Rough figures, taken from calculations and perturbed at random

With approximate hybrid DFT (HSE06), we obtain for H$_{\mathrm{i}}$-Zr$_{\mathrm{Hf}}$ in monoclinic HfO$_2$ a transition level below conduction band (+1/-1) of 1.08 eV.